Estimates for ideal, clean interfaces

trigonal ZrSe2(0001) deposited on rhombohedral Bi2Te3(0001); ML-predicted r2SCAN+rVV10; W_sep: 0.24 J/m2
hexagonal V2GaC(0001) deposited on rhombohedral CsICl2(01-12); ML-predicted r2SCAN+rVV10 (remark: this method failed a lab check: work of separation); W_sep: 2.81 J/m2
orthorhombic CoB(001) deposited on hexagonal LiNbO2(0001); ML-predicted r2SCAN+rVV10 (remark: this method failed a lab check: work of separation); W_sep: 1.38 J/m2
orthorhombic ScSi(010) deposited on hexagonal GaN(10-10); ML-predicted r2SCAN+rVV10 (remark: this method failed a lab check: work of separation); W_sep: 2.03 J/m2
cubic TbTe(100) deposited on cubic Rh(111); ML-predicted r2SCAN+rVV10; W_sep: 2.74 J/m2
Pnma Co2Si(001) on Pm-3m ThRh3(111); ML-predicted r2SCAN+rVV10; W_sep: 4.02 J/m2
hexagonal TiB2(10-12) deposited on orthorhombic CuTe(001); ML-predicted r2SCAN+rVV10; W_sep: 1.61 J/m2
I41md TaAs(103) on Pm-3m LuPd(100); ML-predicted r2SCAN+rVV10; W_sep: 3.05 J/m2
hexagonal Ta5N6(0001) deposited on cubic YNi2(111); ML-predicted r2SCAN+rVV10; W_sep: 4.66 J/m2
orthorhombic Ba2In2O5(100) deposited on cubic ZnTe(100); ML-predicted r2SCAN+rVV10; W_sep: 2.39 J/m2
hexagonal RhTe(10-10) deposited on cubic Pt(110); ML-predicted r2SCAN+rVV10; W_sep: 2.51 J/m2
Pm-3m PdCu3(111) on P-3m1 ZrTe2(0001); ML-predicted r2SCAN+rVV10; W_sep: 1.22 J/m2
tetragonal ZrSiO4(110) deposited on tetragonal Cu2CdSiTe4(001); ML-predicted r2SCAN+rVV10; W_sep: 0.36 J/m2
cubic MgPd(110) deposited on tetragonal AlInAs2(100) [zincblende (110)]; ML-predicted r2SCAN+rVV10 (remark: this method failed a lab check: work of separation); W_sep: 1.44 J/m2
orthorhombic Pd3Te2(010) deposited on orthorhombic BaSiN2(010); ML-predicted r2SCAN+rVV10 (remark: this method failed a lab check: work of separation); W_sep: 1.02 J/m2
cubic KMgH3(110) deposited on orthorhombic Sb2S3(100); ML-predicted r2SCAN+rVV10; W_sep: 0.45 J/m2
hexagonal Mg(0001) deposited on orthorhombic PdSi(111); ML-predicted r2SCAN+rVV10; W_sep: 2.08 J/m2
cubic ZrW2(100) deposited on cubic Cu3TaS4(100); ML-predicted r2SCAN+rVV10 (remark: this method failed a lab check: work of separation); W_sep: 2.63 J/m2
TiAl(101) deposited on Y2Si2O7(110); ML-predicted r2SCAN+rVV10 (remark: this method failed a lab check: a work of adhesion's change between two substrates); W_sep: 1.2 J/m2
cubic PtSn2(111) deposited on tetragonal Th2N2Te(103); ML-predicted r2SCAN+rVV10 (remark: this method failed a lab check: work of separation); W_sep: 0.88 J/m2
cubic IrAs3(100) deposited on cubic SrSe(100); ML-predicted r2SCAN+rVV10; W_sep: 0.49 J/m2
cubic PbSe(100) deposited on tetragonal InGaAs2(100) [zincblende (110)]; ML-predicted r2SCAN+rVV10; W_sep: 0.41 J/m2
tetragonal TaO2(100) deposited on hexagonal LaCu2(0001); ML-predicted r2SCAN+rVV10; W_sep: 1.55 J/m2
P63/mmc Cd(0001) on Pm-3n W(111); ML-predicted r2SCAN+rVV10; W_sep: 2.94 J/m2
tetragonal Sn(100) deposited on cubic SiGe(110); ML-predicted r2SCAN+rVV10 (remark: this method failed a lab check: work of separation); W_sep: 1.47 J/m2
R-3m SrCN2(01-12) on I4/mcm TlInSe2(110); ML-predicted r2SCAN+rVV10; W_sep: 0.77 J/m2
Sb(0001) deposited on PtSi(111); ML-predicted r2SCAN+rVV10 (remark: this method has passed no lab check, and failed one on pairs that react); W_sep: 1.05 J/m2
rhombohedral Ca2PI(0001) deposited on tetragonal AgAlTe2(101); ML-predicted r2SCAN+rVV10; W_sep: 0.22 J/m2
Fm-3m TiN(100) on Fm-3m Cs2GeF6(110); ML-predicted r2SCAN+rVV10 (remark: this method failed a lab check: work of separation); W_sep: 0.57 J/m2
tetragonal AgGaSe2(101) deposited on tetragonal CdZnTe2(100) [zincblende (110)]; ML-predicted r2SCAN+rVV10; W_sep: 0.48 J/m2
tetragonal CoSn2(101) deposited on orthorhombic Ru5Si3(010); ML-predicted r2SCAN+rVV10; W_sep: 2.55 J/m2
I4/mmm NbPd3(001) on F-43m CuI(110); ML-predicted r2SCAN+rVV10 (remark: this method failed a lab check: work of separation); W_sep: 1.6 J/m2